Approximate values from a learned model for possibly hypothetical materials

Calculations on a (101)-oriented surface of Co5InGa4 (space group P4/mmm) with ML-r2SCAN meta-GGA yield a vacuum work function of 4.45 eV.

Calculations on the point defect v_V^× in VNiSi (space group Pnma) (in the vanadium-rich limit) with ML-r2SCAN meta-GGA yield an energy of formation of 2.58 eV.

With an ML model of a dielectric-dependent hybrid + spin-orbit coupling, we obtain for KTa0.5Sb0.5O3/Ba0.5Pb0.5Hf0.25Sn0.75O3 on BaSn0.75Ge0.25O3(001) (remark: this method failed a lab check) a conduction band offset of Ba0.5Pb0.5Hf0.25Sn0.75O3 with respect to KTa0.5Sb0.5O3 of 0.13 eV.

Calculations on the (110) surface of Bi9Si6O26 (space group P1) with ML-r2SCAN meta-GGA yield a VBM depth below vacuum of 5.76 eV.